# Predictions of a model fitted to DFT for known or invented materials

When β-Al1.25In0.5Ga0.25O3/β-Al0.25In0.25Ga1.5O3 on β-Al1.25Ga0.75O3(010) is calculated with an ML model of a dielectric-dependent hybrid with spin–orbit coupling (remark: this method failed a lab check), the E_c(β-Al0.25In0.25Ga1.5O3) - E_c(β-Al1.25In0.5Ga0.25O3) is -0.37 eV.
When SrSnO3/Sr0.5Ca0.5Sn0.25Ti0.75O3 on SrTiO3(001) is calculated with an ML model of a dielectric-dependent hybrid with spin–orbit coupling (remark: this method failed a lab check), the E_v(SrSnO3) - E_v(Sr0.5Ca0.5Sn0.25Ti0.75O3) is -0.65 eV.
We ran ML-r²SCAN on intermetallic LaPtAuRh2 (space group P2_1/m, #11) and found that its predicted E_g is 0.00 eV.
We ran ML-HSE on Pd on Se's site in Ag2CdSnSeS3 (space group Cm) (remark: further charges may be stable) and found that its acceptor ionization energy (0/-) is 0.91 eV.
We ran ML-r²SCAN+rVV10 on CoSeF (space group C2/m, #12) and found that its hole effective mass is 2.40 m_0.
We ran ML-r²SCAN on the RhSn2/BP(001) contact and found that its interfacial energy is 1.07 J/m^2.
When ZnAl2SiN4 (100) (space group Pmn2_1, #31) is calculated with ML-r²SCAN, the E_surf is 2.37 J/m^2.
When the (20-1) surface of Zn2V2O7 (space group C2/m) is calculated with ML-r²SCAN, the E_surf is 0.57 J/m^2.
When PdIn on Cd2SeTe(110) is calculated with ML-r²SCAN, the interfacial energy is 0.69 J/m^2.
When In0.0625Al0.9375N/GaN on In0.125Ga0.875N(0001) is calculated with ML-HSE06 with spin–orbit coupling (remark: this method failed a lab check), the E_v(In0.0625Al0.9375N) - E_v(GaN) is -0.45 eV.
We ran ML-r²SCAN on intermetallic ThFeCa4 (012) (space group Pmma, #51) and found that its WF is 2.82 eV.
When Fr6La2Ge2Pd3I20 (space group Cmcm, #63) is calculated with ML-r²SCAN+rVV10 (remark: without LO-TO splitting), the maximum zone-center phonon frequency (no LO-TO splitting) is 215 cm⁻¹.
We ran ML-r²SCAN on the yttrium aluminum gallium nitride Y2AlGa2N5 (space group Pm-3, #200) and found that its E_f is -1.09 eV per atom.
When Ti2Bi3Sb (space group Fmm2) is calculated with an ML model of the bands' velocities (r²SCAN, with PBEsol's spin-orbit correction), the Drude plasma frequency calculated with r2SCAN is 1.97 eV.
We ran ML-r²SCAN on the platinum telluride Pt5Te (space group C2/m, #12) and found that its plasma frequency ω_p is 3.69 eV.
We ran ML-r²SCAN+rVV10 on Mg3Sb6Te8S4 (space group Imm2, #44) (remark: without LO-TO splitting) and found that its maximum zone-center phonon frequency (no LO-TO splitting) is 324 cm⁻¹.
When amorphous Al12Ge58C22N8 (2.131 g/cc) is calculated with ML-r²SCAN+rVV10 (remark: a learned potential made the glass), the formation energy per atom is 0.14 eV per atom.
When Ti3Ba deposited on a-HfO2, with 4.5 O/nm² at the interface is calculated with ML-r²SCAN (remark: a learned potential made the glass; this method failed a lab check), the effective work function is 3.27 eV.
When the Al0.75In0.25As–In0.3125Al0.375Ga0.3125As0.5Sb0.5 heterointerface, strained to In0.8125Ga0.1875As (001) is calculated with ML-HSE06 with spin–orbit coupling (remark: this method failed a lab check), the E_v(In0.25Al0.75As) - E_v(In0.3125Al0.375Ga0.3125As0.5Sb0.5) is -0.45 eV.
We ran ML-r²SCAN on amorphous 37In2O3·32.9SiO2·19.2ZnO·11SnO2 (remark: a learned potential made the glass) and found that its static relative permittivity is 12.5.
When the (0001) surface of zinc iridium sulfide Zn2IrS2 (space group R-3m, #166) is calculated with ML-r²SCAN+rVV10, the E_surf is 0.34 J/m^2.
When the ScGa3/CdS(10-10) contact is calculated with ML-r²SCAN with HSE06 band edges (remark: this method failed a lab check), the n-type SBH is -0.07 eV.
We ran ML-r²SCAN on C12H14Cl4N4O2Pt (space group P-1, #2) and found that its E_f is -0.28 eV per atom.
We ran ML-HSE06 with spin–orbit coupling on Ge/Si0.03125Ge0.96875 on Si0.34375Ge0.65625(001) (remark: this method failed a lab check) and found that its E_c(Si0.03125Ge0.96875) - E_c(Ge) is 0.00 eV.